Rough figures, taken from calculations and perturbed at random.

In the case of B_Si at film site 8 (coordinated by 6 Ti and 2 Si) of the a-Ti0.50(Si,Ge)0.50/Si0.5Ge0.5 contact (sample 4), the ΔΦBn from approximate HSE06+SOC is 0.0 eV.
Our approximate HSE06 (VASP, unrelaxed) estimate of the ΔΦBn for the Se dopant occupying Si site 1 in the amorphous Ti0.50Si0.50 contact film on Si (wide sample 9, neighboring atoms: 2 Ti and 2 Si) is about 0.1 eV.
What does approximate r2SCAN (VASP, relaxed, k points: 4) give for the ΔΦBn of substitutional S on Si site 2 of plane 3, with 4 Si nearest neighbors, in sample 21 of an amorphous Ti0.50Si0.50 contact to Si? -0.64 eV.
For the ΔΦBn of B_Si at the a-Ti0.50Si0.50/Si contact (plane 3, site 1, 4 Si neighbours, wide sample 1), approximate HSE06 (VASP, unrelaxed, spin: True) yields 0.29 eV.
Using approximate r2SCAN (VASP, unrelaxed, k points: 3), we find that the ΔΦBn for Al_Si at the a-Ti0.50Si0.50/Si contact (plane 5, site 3, 4 Si neighbours, wide sample 3) is about 0.4 eV.
Going by approximate r2SCAN (Ansatz, on VASP's structure, k points: 4), the ΔΦBn for B for Si in plane 2 (site 1, with 4 Si as neighbours) at a contact of amorphous Ti0.50Si0.50 on Si, sample 14 should be 0.07 eV.
Result for Sn for Si in plane 1 (site 1, with 3 Ti, 2 Ge and 1 Si as neighbours) at a contact of amorphous Ti0.62(Si,Ge)0.38 on Si0.5Ge0.5, sample 3, approximate r2SCAN (VASP, unrelaxed) level, ΔΦBn: about 0.0 eV.
The entry for the Sb-on-Si substitution with 1 Ti and 3 Si neighbours in the film of the a-Ti0.50Si0.50-on-Si contact (site 1, sample 4) records the approximate HSE06 (VASP, unrelaxed, k points: 2, spin orbit: False) ΔΦBn as about -0.14 eV.
Result for arsenic substituted for germanium on the film side of the interface between amorphous Ti0.33(Si,Ge)0.67 and the Si0.5Ge0.5 substrate (sample 2, site 1, surrounded by 1 Ti and 4 Ge), approximate r2SCAN (VASP, relaxed) level, ΔΦBn: -0.25 eV.
